Machine-learning estimates, not calculations

rhombohedral RbSmS₂(10-14) with a rhombohedral Ba₂PCl(01-12) overlayer by surrogate r2SCAN+rVV10 → work of separation 0.61 J/m²
trigonal BaMg₂As₂(0001) with a hexagonal Zr₅Ge₃(0001) overlayer by surrogate r2SCAN+rVV10 (remark: this method failed a lab check: work of separation) → work of separation 2.28 J/m²